formula & space group & case & theory & result \\
\hline
AlCdSSb & R3m, No. 160 & - & ML-r2SCAN+rVV10 & bulk modulus 58 GPa \\
NbO6RhW & P-31c, No. 163 & at 300 K & ML-r2SCAN+U & isotopically pure lattice thermal conductivity 8 W/(m K) \\